ML-r2SCAN+rVV10 with HSE06 band edges predicts that ML tin selenide in contact with gold (110) (remark: this method failed a lab check) has an electron barrier of 0.79 eV.

ML-DFT (r2SCAN) predicts that a (0001)-oriented rhombohedral MgHf4Nb6Si4C8 surface [#166] has a work function of 3.90 eV.

ML-r2SCAN with hybrid band edges gives amorphous B0.5Ge0.5O0.7N0.7 on 4H-SiC (remark: a learned potential made the glass; this method failed a lab check) an electron barrier of 1.43 eV.

ML-r2SCAN+D3 predicts that amorphous GeSbSe (atomic ratio Ge:Sb:Se = 12:20:68) (remark: a learned potential made the glass) has an estimated gap without tail states of 1.52 eV.

ML-hybrid DFT (HSE06) predicts that amorphous Si25.2Sc6.6Al3.1O65 (remark: a learned potential made the glass) has an estimated gap with tail states of 5.72 eV.

ML-r2SCAN+rVV10 with HSE06 band edges gives the rhombohedral bismuth telluride (0001)/trigonal tin disulfide (0001) interface a valence offset (film less substrate) of 1.78 eV.

ML-r2SCAN+rVV10 with HSE06 band edges predicts that the tetragonal barium hydride chloride (001)/monoclinic SrBi2O4 (100) interface has a valence offset (film less substrate) of -0.44 eV.

ML-r2SCAN with HSE06's shift predicts that amorphous P16Zr16O60.6N7.5 (remark: a learned potential made the glass; this method failed a lab check) has an estimated Tauc gap of 4.66 eV.

ML-r2SCAN+rVV10 predicts that a film of orthorhombic germanium monosulfide (001) on hexagonal ruthenium (0001) (remark: this method failed a lab check) has a work of separation of 2.16 J/m².

ML-RPBE predicts that a (201)-oriented orthorhombic barium indium germanide BaIn2Ge surface [#63] has an adsorption energy of H by RPBE of 0.06 eV.

ML-r2SCAN+rVV10 predicts that a (110)-oriented cubic thorium lanthanum carbide ThLa3C surface [#221] has a work function of 2.64 eV.

ML-DFT (r2SCAN) predicts that a single tantalum impurity atom in face-centered cubic Al has a heat of solution from its element of -0.74 eV.

ML-DFT (r2SCAN) predicts that a neutral vacancy on the nitrogen sublattice in hexagonal Dy4AlSiN2 [#187] (N-rich) has a defect formation energy of 4.56 eV.

ML-r2SCAN+rVV10 gives monoclinic Mg2Cd5Zn2Te3Se6 [#12] an energy of formation of -0.78 eV/atom.

ML-r2SCAN+rVV10 with HSE06 band edges gives Cmcm Ta3N5(110) on R-3m NaScO2(10-14) a valence offset (film less substrate) of 1.71 eV.

ML-r2SCAN+rVV10 predicts that ML bismuth selenide in contact with nickel monoaluminide (110) has a unrelaxed work of separation of 1.56 J/m².